{"compound": "Zn₃GaRhO₆", "space_group": "No. 160", "method": "ML-r2SCAN meta-GGA", "hole mass [m_e]": 3.3}
{"compound": "Nd2O2Te", "space_group": "I4/mmm", "method": "ML-r2SCAN meta-GGA", "hole mass [m_e]": 0.49}
{"compound": "Cu₂SiO₃", "space_group": "No. 36", "method": "ML-r2SCAN meta-GGA", "hole mass [m_e]": 4.4}
{"compound": "Cs₄KNa₂Ti₂O₂F₁₅", "space_group": "No. 107", "method": "ML-r2SCAN meta-GGA", "hole mass [m_e]": 24.2}
{"compound": "tribarium tungstate", "space_group": "No. 6", "method": "ML-r²SCAN+rVV10, without spin-orbit coupling, averaged at 300 K, over all directions", "mean hole mass [mₑ]": 5.7}
{"compound": "C₂₆H₃₀Co₂As₁₆O₆", "space_group": "No. 2", "method": "ML-r²SCAN+rVV10", "hole mass [m_e]": 5.5}
{"compound": "Cs₂NpO₂S₂", "space_group": "No. 12", "method": "ML-r²SCAN+rVV10", "hole mass [m_e]": 13.7}
{"compound": "LiTlThS₃", "space_group": "No. 63", "method": "ML-r²SCAN+rVV10", "hole mass [m_e]": 1.13}
{"compound": "LiGaCl3", "space_group": "P21/m", "method": "ML-r²SCAN+rVV10", "hole mass [m_e]": 3.9}
{"compound": "CdAl₂Se₃S", "space_group": "No. 1", "method": "ML-r²SCAN+rVV10", "hole mass [m_e]": 1.45}
{"compound": "Mn3ZrF9", "space_group": "Cc", "method": "ML-r2SCAN meta-GGA", "hole mass [m_e]": 24.6}
{"compound": "Tl₃VCl₆", "space_group": "No. 14", "method": "ML-r²SCAN+U+rVV10", "hole mass [m_e]": 3.9}
{"compound": "Sn₂Te₅", "space_group": "No. 1", "method": "ML-r²SCAN+rVV10", "hole mass [m_e]": 0.33}
{"compound": "sodium cerate", "space_group": "No. 36", "method": "ML-r2SCAN meta-GGA", "hole mass [m_e]": 5.0}
{"compound": "Hg3BeSe4", "space_group": "P-43m", "method": "an ML model of a calculation of effective masses (r²SCAN on HSE06's structure, without spin-orbit coupling)", "mean hole mass [mₑ]": 0.65}
{"compound": "C8H24Cl2N2O", "space_group": "Ama2", "method": "ML-r²SCAN+rVV10", "hole mass [m_e]": 12.2}